Surrogate-model predictions

When monoclinic Pb2O3(10-1) covered by hexagonal PtSb(10-10) is calculated with ML-estimated r2SCAN+rVV10 (remark: this method failed a lab check: work of separation), the work of separation is 1.17 J/m².
We ran ML-estimated r2SCAN+rVV10 on tetragonal Nb5Se4(110) covered by fcc Pd(110) and found that its work of separation is 2.42 J/m².
When trigonal CaMg2Sb2(0001) covered by cubic YbHg(110) is calculated with ML-estimated r2SCAN+rVV10 (remark: this method failed a lab check: work of separation), the work of separation is 1.17 J/m².
When monoclinic Sr2B2O5(101) covered by monoclinic MoO2(10-1) is calculated with ML-estimated r2SCAN+rVV10 (remark: this method failed a lab check: work of separation), the work of separation is 0.66 J/m².
When D03 LaMg3(100) covered by hexagonal Ti5Si3(10-10) is calculated with ML-estimated r2SCAN+rVV10, the work of separation is 2.41 J/m².
We ran ML-estimated r2SCAN+rVV10 on P4/mmm MnPt(001) on Pnma CoB(210) and found that its work of separation is 4.14 J/m².
When hexagonal Nb2AlC(10-10) covered by hexagonal MgB2(10-10) is calculated with ML-estimated r2SCAN+rVV10, the work of separation is 3.74 J/m².
We ran ML-estimated r2SCAN+rVV10 on Fm-3m Co2MnGe(100) on R-3m NaInSe2(10-14) (remark: this method failed a lab check: work of separation) and found that its work of separation is 1.87 J/m².
When monoclinic BiO2(100) covered by cubic LaAlO3(110) is calculated with ML-estimated r2SCAN+rVV10, the work of separation is 1.15 J/m².
We ran ML-estimated r2SCAN+rVV10 on cubic AuZn(100) covered by cubic MgAu(111) and found that its work of separation is 2.18 J/m².
When Fd-3m ZrW2(110) on Fm-3m LaMg3(110) is calculated with ML-estimated r2SCAN+rVV10, the work of separation is 3.25 J/m².
When hexagonal CuScO2(11-22) covered by SiO2(110) [I-42d] is calculated with ML-estimated r2SCAN+rVV10, the work of separation is 2.21 J/m².
When fcc Au(110) covered by cubic MgAu(100) is calculated with ML-estimated r2SCAN+rVV10, the work of separation is 2.78 J/m².
We ran ML-estimated r2SCAN+rVV10 on β-Mo2N(001) covered by orthorhombic TiSi(210) and found that its work of separation is 2.98 J/m².
When tetragonal TlAlF4(001) covered by marcasite-type CuSe2(010) is calculated with ML-estimated r2SCAN+rVV10 (remark: this method failed a lab check: work of separation), the work of separation is 0.27 J/m².
When cubic SnF3(111) covered by 6H SiC(0001)B is calculated with ML-estimated r2SCAN+rVV10, the work of separation is 1.81 J/m².